Within ML-r2SCAN meta-GGA, Sc<sub>3</sub>FeGa<sub>3</sub>Si<sub>2</sub> (scandium iron gallium silicide) [P-4m2, no. 115] is found to have an unscreened plasma frequency of 1.71 eV.

Within ML-HSE06+SOC, Al0.5625Ga0.4375Sb/Hg0.3125Cd0.6875Se on GaSb(110) (remark: this method failed a lab check) is found to have a conduction-band edge of Hg<sub>0.3125</sub>Cd<sub>0.6875</sub>Se above that of Al<sub>0.5625</sub>Ga<sub>0.4375</sub>Sb of -1.39 eV.